Machine-learning estimates, not calculations

{"compound": "monoclinic TaTe2(20-1)/orthorhombic perovskite YScO3(110)", "method": "surrogate r2SCAN+rVV10", "remark": "this method failed a lab check: work of separation", "work of separation [J/m^2]": 0.46}
{"compound": "cubic CuI(110)/trigonal BaMg2Sb2(0001)", "method": "surrogate r2SCAN+rVV10", "work of separation [J/m^2]": 0.53}
{"compound": "P6/mmm LaZn5(10-10) on Fm-3m SrS(100)", "method": "surrogate r2SCAN+rVV10", "remark": "this method failed a lab check: work of separation", "work of separation [J/m^2]": 0.95}
{"compound": "B2 HoHg(110)/CsCl-type ErMg(111)", "method": "surrogate r2SCAN+rVV10", "work of separation [J/m^2]": 2.17}
{"compound": "hexagonal V2AlC(0001)/L12 ScRh3(100)", "method": "surrogate r2SCAN+rVV10", "work of separation [J/m^2]": 5.89}
{"compound": "D019 Ti3Al(0001)/antifluorite Na2Te(110)", "method": "surrogate r2SCAN+rVV10", "remark": "this method failed a lab check: work of separation", "work of separation [J/m^2]": 1.14}
{"compound": "delafossite PtCoO2(01-12)/tetragonal Co2B(101)", "method": "surrogate r2SCAN+rVV10", "work of separation [J/m^2]": 2.97}
{"compound": "tetragonal TiAlN2(110) [rock salt (100)]/hexagonal Ru(10-11)", "method": "surrogate r2SCAN+rVV10", "work of separation [J/m^2]": 3.17}